Estimates, from a fitted model

Note that the room-temperature ML-estimated thermal conductivity of Sb2S1.57Te1.43 [Pnma] is 1.33 W/(m K).

Inset: K13Ba2Ga6As10; ML-estimated volume per atom V₀ = 30 Å³.